Estimates only: a machine-learned model predicted what each named method would give, and no value below is a calculation or measurement. Some random noise has been added.

The surrogate HSE06 hybrid DFT result for the binding energy (positive if they attract) (between neutral defects) of a Ni interstitial defect complexed with a S interstitial defect in C-type Y2O3 is 4.02 eV.
For the E_bind for neutral pair from neutral constituents (positive means attraction) of the Pd interstitial next to the S interstitial in α-quartz germanium(IV) oxide, surrogate HSE06 hybrid DFT yields about 4.2 eV.
For the binding energy of the complex (neutral defects, positive = bound) of the (W(i) + v(O)) complex in rutile SnO2 (P4_2/mnm), surrogate HSE06 hybrid DFT yields 1.7 eV.
The value we adopt for the surrogate HSE06 hybrid DFT E_bind (neutral defects, positive if bound) of the (Mg_Sn–Pdᵢ) defect complex in α-tin monoxide (#129) is 0.6 eV.
